Predictions of a model fitted to DFT for real and hypothetical materials.

Within ML-r²SCAN on a learned potential's paths, Si migration by the interstitial mechanism in Co3NiSi8 [Pm-3m] (path: the easiest) is found to have a migration barrier Em of 1.80 eV.